Estimated by a model fitted to DFT

According to ML-predicted DFT-HSE06, a complex of a sodium interstitial defect and an iron interstitial defect (Na_i–Fe_i) in ferroelectric orthorhombic hafnium(IV) oxide has a pairing energy (isolated defects minus complex) for (Fe_i-Na_i)^{3-} from Fe_i^{2-} + Na_i^{1-} of 0.36 eV.
According to surrogate DFT-HSE06, S on C's site next to vanadium (V, which isn't a vacancy) on C's site in 4H-SiC [P63mc] has a pairing energy (isolated defects minus complex) for neutral pair from neutral constituents of 1 eV.
According to estimated DFT-HSE06, a complex of titanium incorporated on the gallium sublattice and indium incorporated on the gallium sublattice (Ti_Ga–In_Ga) in hexagonal gallium mononitride has a pairing energy (isolated defects minus complex) for (In_Ga-Ti_Ga)^{0} from In_Ga^{0} + Ti_Ga^{0} of 0.05 eV.
At the ML-estimated DFT-HSE06 level, a complex of fluorine incorporated on the oxygen sublattice and an aluminum-on-oxygen antisite (F_O–Al_O) in theta-aluminum(III) oxide shows a pairing energy (isolated defects minus complex) for (Al_O-F_O)^{2+} from Al_O^{1+} + F_O^{1+} of -0.04 eV.
At the ML-DFT-HSE06 level, Ga on Al's site next to interstitial K in wurtzite AlN [P63mc] shows a pairing energy (isolated defects minus complex) for neutral pair from neutral constituents of 0.1 eV.